Calculated results with some random noise added

[approximate HSE] monoclinic zirconium(IV) oxide, Zn hopping between interstitial positions, q=0: migration energy along at least the [0 1 0] direction = 2.82 eV
[approximate HSE] wurtzite ZnO (space group P63mc), Ga on Zn's site next to Sn on Zn's site: pair binding energy ((Ga_Zn-Sn_Zn)^{+} from Ga_Zn^{+} + Sn_Zn^{+} + e⁻, positive if bound) = -0.01 eV
[approximate HSE] hafnium zirconate (space group Pc), Al substituting for Zr neighboring N substituting for O (Al_Zr–N_O), an ordered alloy: pair binding energy ((Al_Zr-N_O)^{+} from Al_Zr^{-} + N_O^{2+}, positive if bound) = 1.15 eV
[approximate HSE] 2H-WS2 (space group P63/mmc), vacancy of W next to a vacancy of W: pair binding energy ((V_W-V_W)^{0} from V_W^{0} + V_W^{0}, positive if bound) = 2.94 eV
[approximate HSE] 3C-carborundum, P–vacancy pair moving on the Si sublattice, q=0, unpaired electrons: 1: E_m (3D) = 5.44 eV
[approximate HSE] zincblende gallium monoarsenide, Mg substituting for Ga neighboring O substituting for As (Mg_Ga–O_As): pair binding energy ((Mg_Ga-O_As)^{-} from Mg_Ga^{-} + O_As^{0}, positive if bound) = 1.55 eV
[approximate HSE] diamond-cubic Ge (space group Fd-3m), N on Ge's site next to Sn on Ge's site: pair binding energy (neutral defects, positive if bound) = 0.91 eV
[approximate HSE] rhombohedral perovskite lanthanum aluminium oxide, N substituting for O neighboring Sr substituting for La (N_O–Sr_La): pair binding energy (neutral defects, positive if bound) = 0.99 eV
[approximate HSE] m-hafnium(IV) oxide, N substituting for O neighboring S substituting for O (N_O–S_O) (remark: N_O–S_O(+5) may not be converged; the host may rearrange around N_O(+3); a level of N_O–S_O may be missing): pair binding energy ((N_O-S_O)^{5+} from N_O^{3+} + S_O^{2+}, positive if bound) = 2.03 eV
[approximate HSE] zincblende aluminium arsenide, Si substituting for Al neighboring an Al vacancy (Si_Al–V_Al) (remark: Si_Al–v_Al can rearrange into a lower defect): charge-state transition level (+/0) referenced to the VBM = 0.22 eV
[approximate HSE] diamond cubic Si (space group Fd-3m), C on Si's site next to C on Si's site: pair binding energy (Fermi energy at the valence band edge, positive if bound) = -1.4 eV
[approximate HSE] CaF2 (space group Fm-3m), O on F's site next to interstitial H: pair binding energy (neutral defects, positive if bound) = 4.93 eV
[approximate HSE] β-trisilicon tetranitride, Ti substituting for Si neighboring a Si vacancy (Ti_Si–V_Si) (remark: the host may rearrange around Ti_Si–v_Si(-2); Ti_Si–v_Si(-4) may not be converged; Ti_Si–v_Si can rearrange into a lower defect): charge-state transition level (2-/4-) referenced to the VBM = 2.68 eV
[approximate HSE] w-aluminium nitride, O substituting for N neighboring a N vacancy (O_N–V_N): pair binding energy ((O_N-V_N)^{2+} from O_N^{+} + V_N^{+}, positive if bound) = -0.08 eV
[approximate HSE] α-aluminum(III) oxide, interstitial H neighboring interstitial H (H_i–H_i) (remark: a lower state of H_i–H_i(+3) may be missing): pair binding energy (Fermi energy at the valence band edge, positive if bound) = 0.55 eV
[approximate HSE] bixbyite In2O3 (space group Ia-3), Mg on In's site next to Ti on In's site (remark: the host may rearrange around Mg_In–Ti_In(+2)): charge-state transition level (2+/+) referenced to the VBM = 0.3 eV
[approximate HSE] monoclinic gallium sesquioxide, Li substituting for Ga neighboring Ti substituting for Ga (Li_Ga–Ti_Ga): pair binding energy (neutral defects, positive if bound) = 2.94 eV
[approximate HSE] sinoite (disilicon dinitride oxide), O vacancy neighboring an O vacancy (V_O–V_O): pair binding energy (neutral defects, positive if bound) = 0.29 eV
[approximate HSE] quartz (silicon(IV) oxide) (space group P3221), Zr substituting for Si neighboring interstitial Na (Zr_Si–Na_i): pair binding energy ((Zr_Si-Na_i)^{+} from Zr_Si^{0} + Na_i^{+}, positive if bound) = 0.21 eV
[approximate HSE] C (space group Fd-3m), P on C's site next to interstitial C (remark: the host may rearrange around P_C–C_i(-1)): pair binding energy ((P_C-C_i)^{-} from P_C^{0} + C_i^{-}, positive if bound) = 5.43 eV
[approximate HSE] alpha-gallium mononitride, P substituting for N neighboring a Ga vacancy (P_N–V_Ga) (remark: P_N–v_Ga can rearrange into a lower defect): pair binding energy ((P_N-V_Ga)^{-} from P_N^{0} + V_Ga^{-}, positive if bound) = 2.29 eV
[approximate HSE] h-BN (space group P63/mmc), C on N's site next to interstitial H: pair binding energy (neutral defects, positive if bound) = 3.83 eV
[approximate r²SCAN] zincblende indium monophosphide, W hopping between interstitial positions, q=+1, unpaired electrons: 1 (remark: The search reached its limit of time before it had tried every likely hop, so a lower path is likelier than usual; If the spin changes on the way, to 3 unpaired electrons, the barrier in r2SCAN could be as low as 0.95 eV; If the spin changes on the way, to 3 unpaired electrons, the barrier in HSE06 could be as low as 0.78 eV): E_m (3D) = 1.07 eV
[approximate HSE] hexagonal La2O3 (space group P-3m1), F on O's site next to a vacancy of O: charge-state transition level (2+/+) referenced to the VBM = 4.01 eV
[approximate r²SCAN] Nb (space group Im-3m), Mg migration by the vacancy mechanism, bcc, on Nb's site, paired with a vacancy of Nb: E_m (3D) = 1.01 eV
[approximate r²SCAN] zircon-type hafnium(IV) silicate, W hopping between interstitial positions, q=+6: E_m along [0 0 1] = 1.87 eV
[approximate r²SCAN] zincblende zinc monoselenide, Si hopping between interstitial positions, q=0: E_m (3D) = 1.01 eV
[approximate HSE] indium gallium zinc oxide (space group P2/m), Al substituting for Ga neighboring a Zn vacancy (Al_Ga–V_Zn), an ordered alloy (remark: the host may rearrange around Al_Ga–v_Zn(+1); a lower state of Al_Ga–v_Zn(+1) may be missing; Al_Ga–v_Zn can rearrange into a lower defect; the host may rearrange around v_Zn(+1); a lower state of v_Zn(+1) may be missing): pair binding energy ((Al_Ga-V_Zn)^{+} from Al_Ga^{0} + V_Zn^{+}, positive if bound) = 0.15 eV